compound, symmetry, system, method, remark, formation energy with the Fermi level at midgap [eV]
Cu3VSe4, P-43m, "Zr on V's site, in the growth that favours it most", ML-r²SCAN with HSE06 band edges, further charges may be stable, 0.85